Estimates for ideal, clean interfaces

surrogate r2SCAN+rVV10 run on ZnPtF6(01-12) grown on trigonal GeO2(10-10) finished: work of separation = 1.94 J/m²
surrogate r2SCAN+rVV10 run on V2AlC(0001) grown on Tb2O2Te(103) (remark: this method failed a lab check: work of separation) finished: work of separation = 2.3 J/m²